# Neural-network predictions for materials that may not exist (not first-principles results)

ML-DFT-r2SCAN run on AlTiTaN₄ (No. 51) finished: volume = 11 Å^3/atom
ML-DFT-r2SCAN run on Y₄Al₂Cr₅TeSe₇ (No. 8) finished: volume = 23 Å^3/atom
ML-DFT-r2SCAN run on LaPtCu2 (I-4m2) finished: volume = 19 Å^3/atom
ML-DFT-r2SCAN run on Li₂Cu₄S₃ (No. 12) finished: volume = 15 Å^3/atom